Estimated by a model fitted to DFT

{"formula": "hexagonal NbN(10-10)/Pt₃Te₄(0001) interface", "xc": "ML-estimated r2SCAN+rVV10", "work of separation [J/m²]": 0.46}
{"formula": "TiIr₃(100)/rhombohedral LaAlO₃(01-12) interface", "xc": "ML-estimated r2SCAN+rVV10", "remark": "this method failed a lab check: work of separation", "work of separation [J/m²]": 1.89}
{"formula": "LaRh(001)/monoclinic MoO₂(100) interface", "xc": "ML-estimated r2SCAN+rVV10", "work of separation [J/m²]": 1.8}
{"formula": "P3121 GeO2(10-10) on I41/amd TiO2(101)", "xc": "ML-estimated r2SCAN+rVV10", "work of separation [J/m²]": 2.06}
{"formula": "P-6m2 MoC(10-10) on F-43m ZnTe(110)", "xc": "ML-estimated r2SCAN+rVV10", "remark": "this method failed a lab check: work of separation", "work of separation [J/m²]": 1.02}
{"formula": "Al(110)/ZrSe₂(0001) interface", "xc": "ML-estimated r2SCAN+rVV10", "remark": "this method failed a lab check: work of separation", "work of separation [J/m²]": 0.68}
{"formula": "Be(0001) on N-ended Ti3AlN(001) (antiperovskite structure)", "xc": "ML-estimated r2SCAN+rVV10", "remark": "this method has passed no lab check, and failed one on pairs that react", "work of separation [J/m²]": 2.81}
{"formula": "V₃B₂(100)/La₂O₂S(0001) interface", "xc": "ML-estimated r2SCAN+rVV10", "remark": "this method failed a lab check: work of separation", "work of separation [J/m²]": 1.71}
{"formula": "Fm-3m La(110) on P4/mbm RbAlF4(100)", "xc": "ML-estimated r2SCAN+rVV10", "remark": "this method failed a lab check: work of separation", "work of separation [J/m²]": 0.66}
{"formula": "Ce(111)/Al-terminated Nb₂AlC(0001)", "xc": "ML-estimated r2SCAN+rVV10", "remark": "this method has passed no lab check, and failed one on pairs that react", "work of separation [J/m²]": 2.79}
{"formula": "SiB₃(100)/CdSnAs₂(100) interface", "xc": "ML-estimated r2SCAN+rVV10", "work of separation [J/m²]": 2.03}
{"formula": "Pd(110)/MnAl(001) interface", "xc": "ML-estimated r2SCAN+rVV10", "work of separation [J/m²]": 4.79}
{"formula": "Sr₂NBr(0001)/LaSF(001) interface", "xc": "ML-estimated r2SCAN+rVV10", "work of separation [J/m²]": 0.34}
{"formula": "TiN(001)/Sn-terminated Ti₂SnC(0001)", "xc": "ML-estimated r2SCAN+rVV10", "remark": "this method has passed no lab check, and failed one on pairs that react", "work of separation [J/m²]": 1.52}
{"formula": "AlInN₂(010) [wurtzite (10-10)]/GdGaO₃(110) interface", "xc": "ML-estimated r2SCAN+rVV10", "work of separation [J/m²]": 2.14}
{"formula": "Ru(10-11)/Lu(10-11) interface", "xc": "ML-estimated r2SCAN+rVV10", "work of separation [J/m²]": 4.48}
{"formula": "Cu(111)/InTaO₄(−111)", "xc": "ML-estimated r2SCAN+rVV10", "remark": "this method failed a lab check: a work of adhesion's change between two substrates", "work of separation [J/m²]": 1.11}
{"formula": "Mg(0001) on V2C(111) (ζ-Fe2N structure)", "xc": "ML-estimated r2SCAN+rVV10", "remark": "this method has passed no lab check, and failed one on pairs that react", "work of separation [J/m²]": 2.38}
{"formula": "Sr₂Ta₂O₇(010)/InGaP₂(100) [zincblende (110)] interface", "xc": "ML-estimated r2SCAN+rVV10", "work of separation [J/m²]": 0.87}
{"formula": "cubic HfO₂(110)/BeF₂(10-10) interface", "xc": "ML-estimated r2SCAN+rVV10", "work of separation [J/m²]": 1.47}
{"formula": "Mo₂C(101)/AgGaTe₂(101) interface", "xc": "ML-estimated r2SCAN+rVV10", "remark": "this method failed a lab check: work of separation", "work of separation [J/m²]": 2.33}
{"formula": "Fm-3m Rh(100) on Im-3m Li(100)", "xc": "ML-estimated r2SCAN+rVV10", "work of separation [J/m²]": 3.3}
{"formula": "Pnma ZrPtGe(001) on I4/mmm ZrH2(101)", "xc": "ML-estimated r2SCAN+rVV10", "work of separation [J/m²]": 2.49}
{"formula": "Pm-3m MgAu(111) on P-3m1 TiSe2(0001)", "xc": "ML-estimated r2SCAN+rVV10", "work of separation [J/m²]": 1.14}
{"formula": "Ti₂InN(0001)/Co₂MnGa(111) interface", "xc": "ML-estimated r2SCAN+rVV10", "work of separation [J/m²]": 5.19}
{"formula": "AlInP₂(100) [zincblende (110)]/SiGe(110) interface", "xc": "ML-estimated r2SCAN+rVV10", "work of separation [J/m²]": 2.55}
{"formula": "Fd-3m LuRh2(110) on Fm-3m DyH2(110)", "xc": "ML-estimated r2SCAN+rVV10", "work of separation [J/m²]": 2.74}
{"formula": "HgIn(11-20)/CaCl₂(110) interface", "xc": "ML-estimated r2SCAN+rVV10", "remark": "this method failed a lab check: work of separation", "work of separation [J/m²]": 0.33}
{"formula": "TmAu(100)/RbO(013) interface", "xc": "ML-estimated r2SCAN+rVV10", "remark": "this method failed a lab check: work of separation", "work of separation [J/m²]": 0.55}
{"formula": "YP(100)/PtSb(10-10) interface", "xc": "ML-estimated r2SCAN+rVV10", "work of separation [J/m²]": 0.7}
{"formula": "Ag(110)/ZrPtGe(001) interface", "xc": "ML-estimated r2SCAN+rVV10", "work of separation [J/m²]": 2.34}
{"formula": "BaWO₄(112)/CdUO₄(010) interface", "xc": "ML-estimated r2SCAN+rVV10", "work of separation [J/m²]": 0.64}